Surrogate-model predictions for known or invented materials:

## GaHf₂Zn₂ (P4/mbm, no. 127)
ML-r²SCAN results
absorptive part of the interband relative permittivity at 0.5 eV: 35

## CeP₂Tc₄ (Cmmm, no. 65)
ML-r²SCAN results
absorptive part of the interband relative permittivity at 0.5 eV: 56

## MnRh₂Zr (Fm3̄m, no. 225)
ML-r²SCAN results
absorptive part of the interband relative permittivity at 0.5 eV: 50

## La2PtBa7 (P-4m2)
ML-r²SCAN results
absorptive part of the interband relative permittivity at 0.5 eV: 56

## AgAsSr (P6₃/mmc, no. 194)
ML-r²SCAN results
absorptive part of the interband relative permittivity at 0.5 eV: 6

## BaHfSb₂ (R3̄m, no. 166)
ML-r²SCAN results
absorptive part of the interband relative permittivity at 0.5 eV: 3.7

## Ti2NiRh2 (Cmc21)
ML-r²SCAN results
absorptive part of the interband relative permittivity at 0.5 eV: 73

## AuBa₄Cu₂Ga (R3̄, no. 148)
ML-r²SCAN results
absorptive part of the interband relative permittivity at 0.5 eV: 52

## Al₆GeSc₃Ta₆Ti₃ (P2₁/m, no. 11)
ML-r²SCAN results
absorptive part of the interband relative permittivity at 0.5 eV: 74

## BIr₂Sn₂Sr (P4/mmm, no. 123)
ML-r²SCAN results
absorptive part of the interband relative permittivity at 0.5 eV: 16

## Ca₃Ga₂La₂ (C2/m, no. 12)
ML-r²SCAN results
absorptive part of the interband relative permittivity at 0.5 eV: 51

## Y18Ge4Bi2Te9Au3 (C2/m)
ML-r2SCAN+rVV10 results
absorptive part of the interband relative permittivity at 0.5 eV: 30